{"formula": "GaP (110) covered by Pt3Pb", "xc": "ML-DFT (r2SCAN)", "interface energy [J/m²]": -0.38}
{"formula": "In2AsP (110) covered by TiB2", "xc": "ML-DFT (r2SCAN)", "interface energy [J/m²]": 2.08}
{"formula": "LaPd3 on AlGaN2(0001)", "xc": "ML-DFT (r2SCAN)", "interface energy [J/m²]": 1.24}
{"formula": "β-Ga2O3 (100) covered by Fe2As", "xc": "ML-DFT (r2SCAN)", "interface energy [J/m²]": 1.89}
{"formula": "c-BN (001) covered by MoP", "xc": "ML-DFT (r2SCAN)", "interface energy [J/m²]": 4.71}
{"formula": "ZnSe (001) covered by TiTe", "xc": "ML-DFT (r2SCAN)", "interface energy [J/m²]": -0.22}
{"formula": "Si (100) covered by ZrN", "xc": "ML-DFT (r2SCAN)", "interface energy [J/m²]": 1.67}
{"formula": "SrSi on GaSb(110)", "xc": "ML-DFT (r2SCAN)", "interface energy [J/m²]": -0.42}